The following values are all machine-learning estimates of the named functional's results, rather than calculations or measurements. Some random noise has been added.

The ML-r2SCAN prediction for the relaxed work of adhesion of MoB(112) (α-MoB structure) covered first with N at 12.1 atoms per nm² and then with Ag(111) (remark: not checked against measurements) is about 0.93 J/m2.
For an interstitial Au atom at the interface of Si(111) with an overlayer of HfRh (relaxed from COD 1522742) (remark: an idealized interface), ML-r2SCAN gives the interface segregation energy as about -2.0 eV.
When Nb(110) on rock salt-type LiF(110) with an amount of Cr equivalent to 2/3 ML trapped beneath the film (remark: not checked against measurements) is treated with ML-r2SCAN, the relaxed interfacial work of separation is 1.12 J/m².
If ML-HSE06 is used for an extra Ti atom between lattice sites as a nearest neighbour of a single Be atom replacing Al in Al2O3 (R-3c), the resulting pair binding energy (neutral charge states, negative if unbound) is 7.8 eV.
Note that the ML-HSE06 pairing energy (isolated neutral defects minus neutral pair, positive if bound) for S on the O sublattice and interstitial Sc on neighbouring sites in rutile GeO2 is -0.08 eV.
Here the relaxed film-substrate work of separation for Ir(111)/rutile-type RuO2(101) with a sheet density of 1.3e15 O atoms per cm² between film and substrate (remark: not checked against measurements) is given by ML-r2SCAN as 0.5 J/m².
This section concerns an interface holding 4.7e14 atoms/cm² of C between Sb(0001) and Ta2O5(100) (B-type pentoxide structure) (remark: not checked against measurements), whose impurity-modified work of separation in ML-r2SCAN is 0.3 J/m².
For the neutral complex binding energy for the first-neighbour pair formed by the Pt interstitial and an extra Au atom between lattice sites in CeO2, the ML-HSE06 value is 2.21 eV.
Using ML-r2SCAN+rVV10, we find that the work of separation after relaxation for the Mo(110)/Pd-ended delafossite-type PdCoO2(0001) boundary decorated with B at a dose of 7.3e14 cm^-2 (remark: this method has passed no lab check, and failed one on pairs that react) is about 5.6 J/m².
At the ML-HSE06 level, the binding energy (separated minus paired, all defects neutral) for a single Re atom replacing Ge in the first coordination shell of vanadium occupying one Ge site in SiGe (F-43m) is about 1.8 eV.
In ML-r2SCAN, the work of separation associated with Ta(110) in contact with scheelite-type LiYF4(101) across an interface containing C at 0.83 monolayer coverage (remark: not checked against measurements) is 0.83 J/m².
We report the ML-HSE06 sequential binding energy (energy with which the preformed neutral cluster holds one further neutral interstitial) for the Se4V cluster in Ge after capturing an extra Li atom between lattice sites as about 1.4 eV.
With ML-HSE06, the binding energy (neutral pair relative to its separate neutral parts, positive if bound) for one Cu atom in an interstitial position directly beside Sn substituting for Si in silicon is -0.2 eV.
We report the ML-HSE06 trapping energy (energy released when the neutral cluster binds one more neutral interstitial) for Si (Fd-3m) containing the Cl_i defect attached to the vacancy-dopant cluster Sn2V as 2.79 eV.
